Within ML-r2SCAN+rVV10 with HSE06 band edges, the Sb(0001)/lithium niobate-structured LiNbO$_3$(11$\bar{2}$0) interface is found to have a Schottky barrier to the conduction band of 1.1 eV.
the Mo(110)/litharge-structured PbO(001) interface was studied in ML-r2SCAN+rVV10 with HSE06 band edges, where its Schottky barrier to the conduction band equals 0.6 eV.